These calculated values have been blurred a little, so none is exact.

In the case of Au migration by the interstitial mechanism in ZnTe (F-43m, zinc-blende, charge -1), the energy barrier for three-dimensional migration from approximate DFT (r2SCAN) is about 0.93 eV.
Approximate hybrid DFT (HSE06) predicts the metastable double acceptor level (1-/2-) above Ev for a Mg-on-Hf substitution neighboring a Si-on-Hf substitution in HfZrO₄ (HZO) (Pc, chemically ordered alloy) to be 1.4 eV.
In this work, the rigid work of separation for monolayer MoSe2 on TaN(100) at the approximate r2SCAN+rVV10 level is about 0.75 J/m^2.
For the Si₀.₇₅Ge₀.₂₅/Si(110) interface containing O interstitials (1.19 x 10^14 cm^-2) (remark: the alloy is an ordered stand-in), approximate hybrid DFT (HSE06) gives the dopant energy at the interface relative to that in bulk Si₀.₇₅Ge₀.₂₅ as -0.05 eV.
[approximate HSE06 + SOC] The segregation energy ΔE_seg vs. bulk for phosphorus replacing silicon at site 2 (surrounded by 1 Co and 4 Si) in atomic plane 2 of sample 1 of an amorphous Co₀.₅₀Si₀.₅₀ contact on silicon is about -0.7 eV.
The approximate hybrid DFT (HSE06) number for the E_bind for Fermi energy at mid-gap (isolated defects minus complex) of a substitutional C dopant neighboring a substitutional N dopant in diamond-cubic germanium (Fd3̄m) is about 0.4 eV.
Density functional theory with approximate DFT (r2SCAN) puts the double acceptor level (1-/2-) above Ev for a Ge-on-Si substitution neighboring a C vacancy in 4H-silicon carbide at 2.10 eV.
Using approximate HSE06 + SOC, we find that the conduction band discontinuity ΔEc (positive if higher in the second layer) for the InAlAs (In content 43.75%)/In₀.₅Ga₀.₅As₀.₃₁₂₅P₀.₆₈₇₅ heterojunction grown on GaAs(110) is 0.11 eV.
Going by approximate hybrid DFT (HSE06), the E_bind for neutral defects (isolated defects minus complex) for F on C's site next to vanadium (V, which isn't a vacancy) on Si's site in 4H-SiC (P63mc) should be 2.42 eV.
